- ZrMn2BiBO7 (P2/m), neutral O vacancy, O-rich: ML-r²SCAN defect formation enthalpy ΔHf 4.23 eV
- In0.25Al0.125Ga0.625N/Al0.25Ga0.75N on ZnO(10−10): ML-HSE06 + spin-orbit coupling (remark: this method failed a lab check) conduction band offset (Al0.25Ga0.75N relative to In0.25Al0.125Ga0.625N) 0.65 eV
- CsAl2SnNO8 (C2), at 300 K: ML-r2SCAN+rVV10 κL (isotopically pure) 1.80 W/mK
- orthorhombic Ta2Sc5B12 (Pmm2, orthorhombic): ML-r²SCAN ΔEf -0.86 eV atom⁻¹
- monoclinic C16H12TaN8 (C2/c, monoclinic): ML-r2SCAN+rVV10 me* 7.7 m_e
- cubic Ti5CeN8 (P4332, cubic), neutral point defect V(N), under nitrogen-rich conditions: ML-r²SCAN defect formation enthalpy ΔHf 0.61 eV
- rhombohedral W3TiRb2O12 (R-3m, rhombohedral), (01-15) surface plane, from the bulk band edges: ML-r²SCAN VBM depth below vacuum 7.31 eV
- face-centered cubic Au, dilute Se impurity: ML-r²SCAN dissolution energy from the elemental solute 1.04 eV
- Cr (Im-3m), dilute Ga solute: ML-r²SCAN dissolution energy from the elemental solute -0.15 eV
- orthorhombic ZnCu2GeS4 (Pmn21, orthorhombic), point defect Cu(Zn): ML-r2SCAN with HSE06 band edges (remark: further charges may be stable) ε(−1/0) − Ev 0.11 eV
- orthorhombic ScMn2LiRb3F11 (Fmmm, orthorhombic): ML-r2SCAN+U+rVV10 predicted Eg 4.20 eV
- a-In2O3-Bi2O3-SnO2 (molar ratio 52.6:19.8:27.6): ML-r2SCAN+rVV10 (remark: a learned potential made the glass) density 7.25 g/cm³
- CuZnTa2O7 (Pc): ML-r2SCAN+U+rVV10 bulk modulus 175 GPa
- a-Al2O3-Ga2O3-ZnO (molar ratio 51.8:23.7:24.6): ML-r2SCAN+rVV10 (remark: a learned potential made the glass) Young's modulus E 132 GPa
- Cmcm InBr(010) on I4/mmm Sr2TiO4(001): ML-r2SCAN+rVV10 with HSE06 band edges valence band offset (InBr relative to Sr2TiO4) 1.83 eV
- a-Hf0.95Si0.05O1.8N0.14: ML-r2SCAN with HSE06's shift (remark: a learned potential made the glass; this method failed a lab check) predicted Tauc band gap 4.60 eV